Estimates from a network trained on simulations for real and hypothetical materials (not first-principles results):

Calculations on ML WS2 in contact with Ru (0001) with ML-r2SCAN+rVV10 yield a work per unit area to rigidly separate the interface of 1.48 J m-2. Calculations on a (001) slab of orthorhombic Al2ZnS4 (space group Pnma) with ML-DFT-r2SCAN yield a VBM depth below vacuum of 6.73 eV. With ML-DFT-r2SCAN, we obtain for rhombohedral LaFe4Si2 (space group R-3m) (remark: without LO-TO splitting) a highest Γ-point phonon frequency of 356 cm-1. With ML-DFT-r2SCAN, we obtain for orthorhombic Fe5Rh3 (space group Cmmm) a ħω_p of 5.10 eV. Calculations on orthorhombic KH2AsO4 (potassium dihydrogen arsenate) (space group Fdd2) with ML-DFT-r2SCAN yield an estimated energy band gap of 4.91 eV. With ML-DFT-r2SCAN, we obtain for tetragonal Sr2GaSi5 (space group P4/mmm) a compression modulus of 63 GPa. With ML-DFT-HSE06, we obtain for non-crystalline Ti0.8Si0.2O1.41N0.4 (remark: a learned potential made the glass) an estimated E_gap (incl. tail states) of 2.98 eV. Calculations on C4H12Cu3N20 (space group P-1) with ML-DFT-HSE06 yield an estimated energy band gap of 2.55 eV. Calculations on C16H18RuS2 (space group P-1) with ML-DFT-r2SCAN yield an estimated energy band gap of 2.16 eV. With ML-r2SCAN+rVV10, we obtain for Pd (111) on a WO3 (010) (monoclinic tungsten trioxide structure) substrate (remark: this method failed a lab check) a reversible work per unit area to separate the interface into two free surfaces of 0.63 J m-2. With ML-DFT-r2SCAN, we obtain for a (210) slab of orthorhombic BaPO3F (barium monofluorophosphate) (space group Pnma) a VBM depth below vacuum of 6.91 eV. With ML-DFT-r2SCAN, we obtain for a (100) slab of tetragonal Mg3TaPt4 (space group P4/mmm) a CH3 adsorption energy using the regularized-restored SCAN (r²SCAN) functional of 0.09 eV. Calculations on hexagonal SnC (tin carbide) (space group P63mc) with ML-evGW0 yield an estimated energy band gap of 1.59 eV. Calculations on the point defect Si(Ga) in tetragonal Sr2CuGaO3S (space group P4/nmm) with ML-DFT-HSE06 (remark: further charges may be stable) yield a charge-state transition level (0/-) referenced to the VBM of 2.13 eV. With ML-DFT-r2SCAN, we obtain for cubic TiN (titanium nitride) (space group Fm-3m) an average linear thermal expansion coefficient at 300 K of 6.9 ppm/K. With ML-r2SCAN with hybrid band edges, we obtain for a P0.8Zr0.2O2.4 gate dielectric on GaN (remark: a learned potential made the glass; this method failed a lab check) a ΔEc (P0.8Zr0.2O2.4 relative to GaN) of 4.12 eV. Calculations on a (001) slab of orthorhombic LiBe4P3 (space group Cmcm) with ML-RPBE yield an adsorption energy of atomic nitrogen at the GGA-RPBE level of 0.97 eV. With ML-r2SCAN with HSE06 band edges, we obtain for Co on La's site in PbLa3VO8 (space group Cmcm) (in the growth that favours it most) (remark: further charges may be stable) a defect formation energy with EF halfway between the VBM and CBM of 1.60 eV. Calculations on cubic SnTa2Te4 (space group Im-3m) with ML-DFT-r2SCAN yield a ħω_p of 2.42 eV. Calculations on Li in Au at 400 K with ML-DFT-r2SCAN yield a ΔG_seg at grain boundaries of -0.09 eV. Calculations on VN (100) grown on InGaO3 (0001) with ML-r2SCAN+rVV10 (remark: this method failed a lab check) yield a work per unit area to separate the interface into two free surfaces of 1.41 J m-2. Calculations on tetragonal BaPbS4 (space group I4) with ML-r2SCAN+D4 yield a shear modulus μ of 15.6 GPa. Calculations on the AlP/GaP0.5As0.5 heterojunction grown on InP(001) with ML-HSE06 + spin-orbit coupling (remark: this method failed a lab check) yield an Ev(AlP) - Ev(GaAs0.5P0.5) of -0.69 eV. Calculations on orthorhombic Ba2SrZn2RhF14 (space group P212121) with ML-DFT-r2SCAN yield an estimated energy band gap of 0.57 eV.